Estimates from a network trained on simulations for possibly hypothetical materials (not calculations).

a-Si$_{0.63}$Sr$_{0.29}$B$_{0.08}$O$_{1.342}$N$_{0.219}$ | ML-r2SCAN+rVV10 (remark: a learned potential made the glass) | mass density (ρ): 3.12 g/cc
HfCo [Fd$\bar{3}$m], Hf_Co + Co_Hf antisite pair, charge: 0 | ML-r²SCAN | antisite pair formation energy (nearby sites): 2.64 eV
a-Al$_{0.71}$La$_{0.15}$Ba$_{0.14}$O$_{1.076}$N$_{0.236}$ | ML-r2SCAN+rVV10 (remark: a learned potential made the glass) | mass density (ρ): 4.13 g/cc
Ni$_3$RuS$_5$ [Pnnm] | ML-r²SCAN | enthalpy of formation: -0.49 eV atom⁻¹
Cs$_2$BaAg$_6$Hg$_3$I$_{10}$ [R$\bar{3}$m] | ML-HSE | optical permittivity ε$_{opt}$: 4.21
Sr2LaNbO6 [P21/c] | ML-r²SCAN | m$_h$*: 5.1 m_e
silver selenite [P2$_1$/c], nitrogen-for-oxygen substitution | ML-HSE (remark: further charges may be stable) | ε(0/-1) − E$_v$: 1.21 eV
amorphous Hf28Sn28Ga25Si19 oxide | ML-r²SCAN (remark: a learned potential made the glass) | zero-frequency dielectric constant: 12.4
(01$\bar{1}$5) MnB$_3$ surface [R$\bar{3}$m] | ML-GGA-PBEsol | E$_{vac}$ − E$_F$: 5.01 eV
RbNiPdF$_5$ [Imma] | ML-r2SCAN+U | shear modulus G: 19.2 GPa
amorphous Sb38Hf14Ge4Se44 | ML-r2SCAN+rVV10 (remark: a learned potential made the glass) | mass density (ρ): 6.25 g/cc
NaBa$_2$Zr(AsO$_4$)$_3$ [P6$_3$] | ML-r²SCAN | shear modulus G: 29.4 GPa
(20$\bar{2}$1) LiLa$_3$Y$_3$Al$_3$S$_2$Se$_{12}$ surface [P3] | ML-r2SCAN+rVV10 | E$_{surf}$: 0.78 J m-2
a-(SiO$_2$)$_{0.621}$(B$_2$O$_3$)$_{0.283}$(Ta$_2$O$_5$)$_{0.097}$ | ML-r2SCAN with HSE06's shift (remark: a learned potential made the glass; this method failed a lab check) | estimated optical gap E$_{opt}$ from Tauc extrapolation: 5.65 eV
MgScGe$_3$Pd$_2$Rh$_2$ [P3m1] | ML-r²SCAN | enthalpy of formation: -0.70 eV atom⁻¹
EuGdAuTe3 [P21/m], (100) surface | ML-r²SCAN | E$_{vac}$ − E$_F$: 3.97 eV
3C-Ag(111) deposited on hexagonal CuScO$_2$(10$\bar{1}$0) | ML-r2SCAN+rVV10 with HSE06 band edges (remark: this method failed a lab check) | n-type Schottky barrier height: 1.77 eV
a-(SnO$_2$)$_{0.71}$(ZnO)$_{0.23}$(WO$_3$)$_{0.06}$ | ML-r²SCAN (remark: a learned potential made the glass) | zero-frequency dielectric constant: 14.9
amorphous Si0.9Nb0.1S2.05 on GaN | ML-r2SCAN with hybrid band edges (remark: a learned potential made the glass; this method failed a lab check) | conduction band offset (CBO, Si$_{0.9}$Nb$_{0.1}$S$_{2.05}$ relative to GaN): 1.93 eV
Tl(0001)/aluminium diboride-structured ScB$_2$(10$\bar{1}$1) stack | ML-r2SCAN+rVV10 (remark: this method failed a lab check) | work of separation (WoS): 1.40 J m-2
Rb2GdAlO4 [P-3m1] | ML-HSE | estimated band gap: 4.53 eV
InAlN (18.75% In)–InAlN (6.25% In) heterointerface, pseudomorphic on GaN(0001) | ML-HSE06+SOC (remark: this method failed a lab check) | band offset CBM(In$_{0.0625}$Al$_{0.9375}$N) − CBM(In$_{0.1875}$Al$_{0.8125}$N): 0.70 eV
Li(110)/Ga$_2$O$_3$(100) (β-gallia type) stack | ML-r2SCAN+rVV10 with HSE06 band edges | n-type Schottky barrier height: -0.14 eV
amorphous Si58Y27Al15 oxynitride with 48% N | ML-r2SCAN+rVV10 (remark: a learned potential made the glass) | Young modulus: 143 GPa
bismuth oxyfluoride [P3m1] | ML-r2SCAN+rVV10 | enthalpy of formation: -1.91 eV atom⁻¹
MnInSbSe4 [I-4] | ML-r2SCAN+rVV10 | m$_e$*: 0.79 m_e
ScMn$_6$Sb$_6$ [P6/mmm] | ML-GGA-PBEsol | room-temperature resistivity: 77 micro-ohm cm
In$_{0.1875}$Al$_{0.125}$Ga$_{0.6875}$As$_{0.1875}$P$_{0.8125}$–AlPSb (37.5% Sb) heterointerface, pseudomorphic on InP(001) | ML-HSE06+SOC (remark: this method failed a lab check) | band offset VBM(In$_{0.1875}$Al$_{0.125}$Ga$_{0.6875}$As$_{0.1875}$P$_{0.8125}$) − VBM(AlP$_{0.625}$Sb$_{0.375}$): -0.03 eV
fcc nickel, Ba at infinite dilution | ML-r²SCAN | E$_{sol}$ relative to the pure solute element: 5.00 eV
(110) Mn$_3$V$_5$Cr$_2$Fe$_3$W$_4$ surface [Pmmm] | ML-r²SCAN | E$_{vac}$ − E$_F$: 4.56 eV
rhombohedral KNdS$_2$(10$\bar{1}$4)/cubic Si(100) junction | ML-r2SCAN+rVV10 with HSE06 band edges (remark: 4f levels left out) | band offset VBM(KNdS$_2$) − VBM(Si): -1.86 eV
amorphous Ta81Si19 oxide | ML-r2SCAN+rVV10 (remark: a learned potential made the glass) | Young modulus: 85 GPa